Machine-learned estimates follow: all values approximate what the named method would give, and none is a calculation or measurement. Some random noise has been added.

What does ML-predicted HSE06 give for the total complex binding energy (summed formation energies of the neutral constituents minus that of the neutral cluster) of a monovacancy with one C and two Sn substituted in its first shell in germanium? about 1.5 eV.
Within ML-predicted r2SCAN+rVV10, the relaxed adhesion energy (work per area to split the interface, minimized over which surface keeps the impurity) for TiO2(110) (rutile structure) covered first with 4.2e14 O atoms per square centimetre and then with Sb(0001) (remark: this method failed a lab check: a work of adhesion's change between two substrates) comes to about 0.8 J/m2.
When an interface holding F at a dose of 1.3e15 cm^-2 between Cu3Au(111) and AlF3(10-10) (rhombohedral trifluoride structure) (remark: this method failed a lab check: a work of adhesion's change between two substrates) is treated with ML-predicted r2SCAN+rVV10, the interfacial work of separation is 0.5 J/m².
If you need the defect binding energy (pair and separate parts all uncharged, positive means bound) for N at a site normally held by O as a nearest neighbour of the V_O defect in CeO2 (Fm-3m), ML-predicted HSE06 gives 1.72 eV.
Property: binding energy of the added interstitial; system: silicon containing a single Ag interstitial attached to a monovacancy with one Zn substituted in its first shell (remark: all defects neutral); ML-predicted HSE06 value: 4.14 eV.
System: the Ni interstitial and a single Bi atom replacing In side by side in InP; functional: ML-predicted HSE06; pair binding energy (energy of the isolated neutral defects minus that of the neutral pair): 0.5 eV.
The separation energy per unit area (after relaxation, impurity kept on the side that minimizes the energy) that ML-predicted r2SCAN assigns to YOF(0001) (rhombohedral oxyfluoride structure) coated with RuAl(110), with H at 1/4 monolayer coverage at the boundary (remark: not checked against measurements) is about 0.3 J/m2.
With ML-predicted r2SCAN, the segregation energy per atom (most stable interface position minus a position inside the semiconductor) for one Zr atom in an interstitial position in the interfacial region of Ni3Ge/Si(111) (remark: an idealized interface) is -2.1 eV.
ML-predicted HSE06 | a complex of the C_N substitutional defect and substitutional F on the N site at nearest-neighbour separation in GaN (P63mc) | neutral complex binding energy | about 2.97 eV
Question: For one Zr atom in an interstitial position adjacent to a single Se atom replacing Ge in SiGe (F-43m), what is the defect-pair binding energy (all species neutral, positive for attraction) in ML-predicted HSE06? Answer: about 1.0 eV.
